Q: What does ML-r2SCAN+rVV10 with HSE06 band edges give for a rhombohedral RbTbSe₂(112̄0)/fluorite-type RaF₂(111) stack (remark: 4f levels left out)?
A: The VBO (RbTbSe₂ relative to RaF₂) is 4.6 eV.

Task: estimate the ML-r2SCAN with HSE06 band edges result for Ca on 3C-SiC(110) (remark: this method failed a lab check).
Answer: barrier height Φ_Bn 0.8 eV

Q: What does ML-r2SCANh give for NaBrO₃ (#62)?
A: The optical dielectric constant is 2.6.

Task: estimate the ML-HSEsol result for ordered AgGe₀.₅Si₀.₅Se₂ (#82).
Answer: predicted band gap 1.6 eV

Task: estimate the ML-r2SCAN with HSE06 band edges result for the point defect Nb_Si in LuNa₃Si₂O₇ (#176) (at the allowed chemical potentials that minimize its formation energy) (remark: further charges may be stable).
Answer: ΔH_f (E_F = E_VBM + E_g/2) 0.8 eV

Task: estimate the ML-r2SCAN result for LaB6 on diamond(111).
Answer: interfacial energy γ 3.6 J m⁻²

Task: estimate the ML-r2SCAN result for the neutral point defect V_Al in ordered Ga₀.₂₅Al₀.₇₅P (#31) (under aluminum-rich conditions).
Answer: formation enthalpy 5.4 eV

Q: What does ML-r2SCAN give for Ge₅₈Te₁₄Se₂₈ glass (remark: a learned potential made the glass)?
A: The ε_s is 24.